{"compound": "a-Ge19Sb64Te11S6", "method": "ML-r2SCAN+rVV10", "remark": "a learned potential made the glass", "ρ [g/cm3]": 5.83}
{"compound": "amorphous 39.1SiO2-33.3SrO-14.9B2O3-12.6TiO2 (mol%)", "method": "ML-r2SCAN+rVV10", "remark": "a learned potential made the glass", "ρ [g/cm3]": 3.19}